Estimated by a model fitted to DFT

Crystal & Functional & Interface separation energy [J m⁻²] \\
\hline
P63/mmc Pm(0001) grown on P63/mcm Ti5Si3(0001) & ML-predicted r2SCAN+rVV10 & 2.8 \\